Crystal & Method & Remark & Result \\
\hline
glassy Si$_{44}$Se$_{38}$Sb$_{11}$Te$_{7}$ & ML-r²SCAN with HSE06's shift & a learned potential made the glass; this method failed a lab check & predicted Tauc gap 1.41 eV \\
W(111)/1L SnSe$_{2}$ & ML-r²SCAN+rVV10 with HSE06 band edges & this method failed a lab check & Schottky barrier to the conduction band 0.34 eV \\